Predictions of a model fitted to DFT (not calculations).

hexagonal Fe<sub>2</sub>AsTe<sub>2</sub>(0001) (P6<sub>3</sub>/mmc) was studied in ML-RPBE, where its RPBE ΔE<sub>ads</sub>(*O) equals 2.21 eV.